According to ML-r²SCAN+rVV10, Y<sub>6</sub>Co<sub>7</sub>Pt<sub>10</sub> in R-3, #148 has a shear modulus of 52 GPa.
According to ML-r²SCAN with HSE06 band edges, the ScNi<sub>2</sub>Ga/Ge(001) metal-semiconductor junction (remark: this method failed a lab check) has an electron barrier of 0.3 eV.
At the ML-r²SCAN on a learned potential's paths level, migration of the indium vacancy in MgIn<sub>2</sub>Ga in R3m, #160 (path: the easiest) shows a migration barrier of 0.3 eV.
According to ML-r²SCAN with HSE06's shift, amorphous Si<sub>0.36</sub>Al<sub>0.35</sub>W<sub>0.29</sub>O<sub>x</sub>N<sub>y</sub> (N/(N+O) = 0.1) (remark: a learned potential made the glass; this method failed a lab check) has a predicted Tauc gap of 4.2 eV.
At the ML-HSE06 level, ScOBr in Pmmn, #59 shows an electronic permittivity of 3.6.
At the ML-r2SCAN level, V5Ti7 in Pmm2 shows a plasma frequency of 2.5 eV.
According to ML-r2SCAN, the Ni<sub>3</sub>Si/BP(001) metal-semiconductor junction has an interface energy of 1.3 J/m².
According to ML-r²SCAN+U+rVV10, Rb<sub>3</sub>VF<sub>6</sub> in C2/c, #15 has a shear modulus of 15 GPa.
At the ML-r2SCAN level, Ac<sub>24</sub>Al<sub>7</sub>TcO<sub>48</sub>(010) surface in Pmn2<sub>1</sub>, #31 shows a surface energy of 1.0 J/m2.
At the ML-r2SCAN level, MnNi<sub>4</sub>O<sub>8</sub> in C2/m, #12 shows a formation energy of -1.2 eV/atom.
According to ML-r2SCAN, Ru3SeS5 in R-3m has a bulk modulus of 157 GPa.
At the ML-r2SCAN level, NiBIr in Pbcm shows a predicted band gap of 0.0 eV.
At the ML-r2SCAN level, BeSiN<sub>2</sub> in R-3m, #166 (remark: without LO-TO splitting) shows a highest zone-center phonon frequency of 862 cm-1.
According to ML-HSE06, amorphous Ga<sub>12</sub>Sb<sub>14</sub>Se<sub>74</sub> (remark: a learned potential made the glass) has a predicted gap without tail states of 1.6 eV.
According to ML-HSE06, Cs<sub>2</sub>Nb<sub>2</sub>Te<sub>9</sub>S<sub>3</sub> in R-3m, #166 has a predicted band gap of 1.1 eV.
At the ML-r2SCAN level, SmZn<sub>12</sub>(103) surface in I4/mmm, #139 shows a work function of 4.1 eV.
According to ML-r²SCAN+rVV10, Ca<sub>2</sub>BiI in R-3m, #166 has a predicted band gap of 1.3 eV.
According to ML-r²SCAN+U, CaTiW(PO<sub>4</sub>)<sub>3</sub> in Cc, #9 has a shear modulus of 43 GPa.
According to ML-r²SCAN+D4, Er<sub>2</sub>GeI<sub>2</sub> in R-3m, #166 (temperature: 300) has a mean lattice thermal conductivity with one isotope of each element at 300 K by the Boltzmann equation in r2SCAN of 5 W/(m K).
At the ML-r2SCAN level, Zn<sub>3</sub>GeSe<sub>2</sub>F<sub>6</sub> in C2, #5 shows an electronic permittivity of 3.6.
At the ML-r²SCAN with hybrid band edges level, ML MoTe<sub>2</sub> with an a-Sc<sub>0.8</sub>In<sub>0.2</sub>O<sub>1.5</sub> overlayer (remark: a learned potential made the glass; this method failed a lab check) shows an electron barrier of 1.7 eV.
According to ML-HSE06, HAg<sub>23</sub>GdAl<sub>7</sub>F<sub>48</sub> in P1, #1 has a predicted band gap of 2.7 eV.
At the ML-r²SCAN+rVV10 with HSE06 band edges level, R3m GeTe(11-20) on F-43m ZnTe(100) shows a valence offset (film less substrate) of 0.4 eV.
According to ML-r²SCAN with HSE06 band edges, HfGe2 on 6H-SiC(000-1) (remark: this method failed a lab check) has an electron barrier of 1.3 eV.
At the ML-r2SCAN level, SiTe<sub>2</sub>(101) surface in I4<sub>1</sub>22, #98 shows a surface energy of 0.2 J/m2.
At the ML-r2SCAN level, the (01-15) surface of Fe3Au2 in R-3m shows a surface energy of 1.4 J/m2.
At the ML-r²SCAN+rVV10 level, the (110) facet of LiPbInO4 in P4322 shows a surface energy of 1.1 J/m2.
At the ML model of a dielectric-dependent hybrid + spin-orbit coupling level, β-Al0.5Ga1.5O3/β-Al1.25Ga0.75O3 on β-AlGaO3(−201) (remark: this method failed a lab check) shows an electron barrier from the first layer into the second of 0.7 eV.
At the ML-PBEsol+U level, Cd<sub>3</sub>IrO<sub>6</sub> in R-3c, #167 shows a static dielectric constant of 24.
At the ML-r2SCAN level, NbCrN on GaN(0001) shows an interface energy of 0.0 J/m².
According to ML-r2SCAN, Ca<sub>5</sub>S<sub>2</sub>(311) surface in C2/c, #15 has a surface energy of 0.5 J/m2.
According to ML-r2SCAN, amorphous Al72Ta17Zr11 oxide (remark: a learned potential made the glass) has a static dielectric constant of 12.